Machine-learning estimates, not calculations

* SrUO4(01-12)/RbYS2(11-20): ML-r²SCAN+rVV10 work of separation 0.85 J/m²
* VN(100)/Cu2SiS3(010): ML-r²SCAN+rVV10 (remark: this method failed a lab check: work of separation) work of separation 0.8 J/m²
* TmMg(100)/LiCl(100): ML-r²SCAN+rVV10 (remark: this method failed a lab check: work of separation) work of separation 0.67 J/m²
* C2/m Ga2O3(100) on Pm-3m CsPbBr3(100): ML-r²SCAN+rVV10 work of separation 0.47 J/m²
* W2C(010)/MoSi2(001): ML-r²SCAN+rVV10 work of separation 4.33 J/m²
* I-42d AgInSe2(101) on P42/mnm ZnF2(110): ML-r²SCAN+rVV10 work of separation 0.66 J/m²
* Pm-3m LaZn(111) on Fm-3m Mg2Ge(111): ML-r²SCAN+rVV10 (remark: this method failed a lab check: work of separation) work of separation 1.39 J/m²
* Ti5Si4(100)/Ta3B2(100): ML-r²SCAN+rVV10 work of separation 4.89 J/m²
* NaErS2(0001)/TiS2(0001): ML-r²SCAN+rVV10 work of separation 0.39 J/m²
* Fm-3m Pt(100) on P63/mmc Tm(0001): ML-r²SCAN+rVV10 work of separation 5.77 J/m²
* ThN(110)/AlSb(100): ML-r²SCAN+rVV10 (remark: this method failed a lab check: work of separation) work of separation 1.99 J/m²
* TlF(001)/ZnSiO3(100): ML-r²SCAN+rVV10 work of separation 0.89 J/m²
* Zr(0001) on YF3(111) (β-YF3 structure): ML-r²SCAN+rVV10 (remark: this method failed a lab check: a work of adhesion's change between two substrates) work of separation 1.29 J/m²
* TiNiSn(110)/tetragonal ZrO2(100): ML-r²SCAN+rVV10 work of separation 1.74 J/m²
* Pd(111)/BaBiO3(001): ML-r²SCAN+rVV10 (remark: this method failed a lab check: work of separation) work of separation 1.16 J/m²
* Ag3Sn(100)/tetragonal HfO2(101): ML-r²SCAN+rVV10 (remark: this method failed a lab check: work of separation) work of separation 0.7 J/m²
* TmMg(110)/TiH2(112): ML-r²SCAN+rVV10 work of separation 2.21 J/m²
* ZnCO3(10-14)/Ca2Si(001): ML-r²SCAN+rVV10 work of separation 1.5 J/m²
* Cu(111)/InP(110): ML-r²SCAN+rVV10 (remark: this method failed a lab check: work of separation) work of separation 1.69 J/m²
* NaBr(100)/BeS(100): ML-r²SCAN+rVV10 work of separation 0.43 J/m²
* V3Si(111)/PdGa(111): ML-r²SCAN+rVV10 work of separation 4.43 J/m²
* LaNi2(111)/Ir(111): ML-r²SCAN+rVV10 work of separation 3.74 J/m²
* BaMoO3(100)/YCuS2(100): ML-r²SCAN+rVV10 (remark: this method failed a lab check: work of separation) work of separation 1.12 J/m²
* Nb3S4(10-10)/Ta2N(10-10): ML-r²SCAN+rVV10 work of separation 2.09 J/m²
* LaMg(110)/V3B2(100): ML-r²SCAN+rVV10 work of separation 3.15 J/m²
* Cu(110)/HfGe2(021): ML-r²SCAN+rVV10 work of separation 2.63 J/m²
* Cmcm CaTi2O4(010) on Pna21 ZnCl2(110): ML-r²SCAN+rVV10 (remark: this method failed a lab check: work of separation) work of separation 1.39 J/m²
* HoS(100)/Ru2Si(001): ML-r²SCAN+rVV10 work of separation 2.41 J/m²
* Ca(111) in contact with CeO2(111) (fluorite type): ML-r²SCAN+rVV10 (remark: this method failed a lab check: a work of adhesion's change between two substrates) work of separation 2.59 J/m²
* Fm-3m Ag(111) on Pnnm OsSb2(010): ML-r²SCAN+rVV10 (remark: this method failed a lab check: work of separation) work of separation 1.35 J/m²
* Rh(001) in contact with PdSi(011) (MnP type): ML-r²SCAN+rVV10 (remark: this method has passed no lab check, and failed one on pairs that react) work of separation 4.15 J/m²
* Re(10-10)/Pd4S(110): ML-r²SCAN+rVV10 work of separation 4.22 J/m²